{"compound": "MnCo2GaC", "space_group": "No. 123", "method": "ML-r2SCAN", "ΔH_f [eV/atom]": -0.01}
{"compound": "AlAsP (87.5% P)/In0.4375Al0.5625As0.25P0.75 heterojunction on GaAs(001)", "method": "ML-HSE06 + SOC", "remark": "this method failed a lab check", "E_c(In0.4375Al0.5625As0.25P0.75) - E_c(AlAs0.125P0.875) [eV]": 0.43}